At the ML-r2SCAN+rVV10 level, Ga₂AsP (001) [zincblende (100)] covered by Ti (0001) shows an interface dipole potential of 0.23 eV.
At the ML-r2SCAN+rVV10 level, La₃TaO₇ (001) covered by SiC₂N₄ (111) shows an interface dipole potential of 0.81 eV.
According to ML-r2SCAN+rVV10, Cs₂S (101) covered by NiAl (111) has an interface dipole potential of 2.96 eV.
At the ML-r2SCAN+rVV10 level, P63/mmc InSe(0001) on Fd-3m As(100) shows an interface dipole potential of -0.02 eV.
At the ML-r2SCAN+rVV10 level, BaMg₂Bi₂ (101̄1) covered by Zn₃Mo₂O₉ (101) shows an interface dipole potential of 0.35 eV.
According to ML-r2SCAN+rVV10, P-3m1 Ag2F(10-10) on Fd-3m C(111) has an interface dipole potential of -0.36 eV.
At the ML-r2SCAN+rVV10 level, BaO₂ (001) covered by MnGa (001), coincidence cell 2 shows an interface dipole potential of -0.01 eV.
According to ML-r2SCAN+rVV10, BaMgF₄ (010) covered by trigonal GeO₂ (101̄0) has an interface dipole potential of 1.46 eV.
At the ML-r2SCAN+rVV10 level, Ca₄As₂O (001) covered by rhombohedral InSe (0001) shows an interface dipole potential of 0.72 eV.
According to ML-r2SCAN+rVV10, AlInAs₂ (001) [zincblende (100)] covered by BaF₂ (110) has an interface dipole potential of -1.94 eV.
According to ML-r2SCAN+rVV10, Mg₃NF₃ (100) covered by BaNb₇O₉ (001) has an interface dipole potential of 0.09 eV.
At the ML-r2SCAN+rVV10 level, AgAlSe₂ (110) covered by V₃Sn (110), coincidence cell 2 shows an interface dipole potential of -0.76 eV.
At the ML-r2SCAN+rVV10 level, hexagonal GaN (112̄0) covered by Ti₅Si₃ (101̄0) shows an interface dipole potential of -0.53 eV.
According to ML-r2SCAN+rVV10, BaMg₂Sb₂ (0001) covered by cubic La (100), coincidence cell 2 has an interface dipole potential of -0.26 eV.
At the ML-r2SCAN+rVV10 level, InTaO₄ (110) covered by Co₂Si (001) shows an interface dipole potential of 0.20 eV.
At the ML-r2SCAN+rVV10 level, P-4m2 InGaAs2(001) [zincblende (100)] on F-43m GaAs(111)B shows an interface dipole potential of -0.36 eV.